Estimates for ideal, clean interfaces

Within surrogate r²SCAN+rVV10, the TiRu (110)/body-centered cubic W (110) interface is found to have a work of separation per unit area of 6.46 J/m2. the Mo2N (001)/PdSe2 (001) interface was studied in surrogate r²SCAN+rVV10 (remark: this method failed a lab check: work of separation), where its work of separation per unit area equals 1.8 J/m2.